crystal, symmetry, case, functional, remark, result
K3SbO3, I-43m, Te on Sb's site, ML-DD-RSH-CAM, further charges may be stable, transition level above valence band (+1/0) 4.03 eV
Ru(0001) bonded to C-terminated W2C(110), -, -, ML-r²SCAN+rVV10, this method failed a lab check, work of separation 4.17 J/m²
monoclinic Mn(YF4)F, C2/c, -, ML-DFT-HSE06, -, electronic permittivity 2.16
monoclinic K3NaCr2O8, -, native O interstitial, ML-r²SCAN with HSE06 band edges, further charges may be stable, transition level above valence band (0/-1) 3.47 eV
CoCl3, R-3c, (01-12) surface, ML-DFT-r2SCAN, -, ionization potential 7.80 eV
Cu3Au(111) bonded to TaB(101), -, -, ML-r²SCAN+rVV10, this method failed a lab check, work of separation 3.36 J/m²
monoclinic Eu2Ni(SO4)2(OH)4, P2_1/c, -, ML-r²SCAN+U, -, predicted band gap 0.29 eV
4H-SiC/a-Ga0.6Be0.4O0.79N0.34 interface, -, -, ML-r²SCAN with hybrid band edges, a learned potential made the glass; this method failed a lab check, electron barrier -0.46 eV
monoclinic FeScSbO6, C2/c, -, ML-DFT-HSE06, -, predicted band gap 1.83 eV
amorphous La0.82Y0.18OxNy (N/(N+O) = 0.72), -, -, ML-r²SCAN+rVV10, a learned potential made the glass, formation energy -2.07 eV/atom
tetragonal SrLaZn2, P4/mmm, (1 1 1)-oriented surface, ML-DFT-r2SCAN, -, work function 2.89 eV
monoclinic Zn3TiTe2F6, C2, -, ML-DFT-r2SCAN, -, electronic permittivity 5.04
Si/a-SrO interface, -, -, ML-r²SCAN with hybrid band edges, a learned potential made the glass; this method failed a lab check, electron barrier 0.71 eV
GdSi2 on H-terminated diamond(111), -, -, ML-DFT-r2SCAN, -, interface energy -0.24 J/m²
Y2C on top of CdSe(10-10), -, -, ML-r²SCAN with HSE06 band edges, this method failed a lab check, electron barrier -0.38 eV
tetragonal Li2Hf2Co7Pd5, I4mm, -, ML-DFT-r2SCAN, -, bulk modulus 141 GPa